{"compound": "Ni2RuS4(111) slab", "space_group": "P-43m, no. 215", "method": "ML-r2SCAN+rVV10", "surface formation energy [J m⁻²]": 0.97}
{"compound": "Ag8MgCd15Ga8S32(1-11) slab", "space_group": "P1, no. 1", "method": "ML-r2SCAN", "surface formation energy [J m⁻²]": 0.45}
{"compound": "Ca3Sn(101) slab", "space_group": "I4/mcm, no. 140", "method": "ML-r2SCAN", "surface formation energy [J m⁻²]": 0.64}
{"compound": "Sr4Zn3Si", "space_group": "Pmm2", "system": "(111) surface", "method": "ML-r2SCAN", "surface formation energy [J m⁻²]": 0.57}
{"compound": "NiRhAsO6(10-10) slab", "space_group": "P-31c, no. 163", "method": "ML-r2SCAN", "surface formation energy [J m⁻²]": 1.29}
{"compound": "Na3LiPu2S6(20-1) slab", "space_group": "C2/m, no. 12", "method": "ML-r2SCAN", "surface formation energy [J m⁻²]": 0.41}
{"compound": "SrPd3Pt2", "space_group": "Cmmm", "system": "(021) surface", "method": "ML-LDA", "surface formation energy [J m⁻²]": 1.77}
{"compound": "GaP3O6F6(01-12) slab", "space_group": "R-3c, no. 167", "method": "ML-r2SCAN+rVV10", "surface formation energy [J m⁻²]": 0.19}
{"compound": "La8AuTa7O32(02-1) slab", "space_group": "P1, no. 1", "method": "ML-r2SCAN", "surface formation energy [J m⁻²]": 0.99}
{"compound": "Ag21Cu3Si7BO32(0001) slab", "space_group": "R3, no. 146", "method": "ML-r2SCAN", "surface formation energy [J m⁻²]": 0.64}
{"compound": "La4Rh3Ga(001) slab", "space_group": "Pmm2, no. 25", "method": "ML-r2SCAN", "surface formation energy [J m⁻²]": 0.68}
{"compound": "Hf3Mn2Si3", "space_group": "Cmcm", "system": "(111) surface", "method": "ML-r2SCAN", "surface formation energy [J m⁻²]": 2.13}
{"compound": "Ca3Sn3HgBiSe8(0001) slab", "space_group": "P-3, no. 147", "method": "ML-r2SCAN+rVV10", "surface formation energy [J m⁻²]": 0.25}
{"compound": "Rh", "space_group": "Fm-3m", "system": "(111) surface", "method": "ML-r2SCAN", "surface formation energy [J m⁻²]": 2.26}
{"compound": "CaCu2O2(011) slab", "space_group": "Immm, no. 71", "method": "ML-r2SCAN", "surface formation energy [J m⁻²]": 0.69}
{"compound": "SrCa3Sn2(010) slab", "space_group": "Pmc2_1, no. 26", "method": "ML-r2SCAN", "surface formation energy [J m⁻²]": 0.71}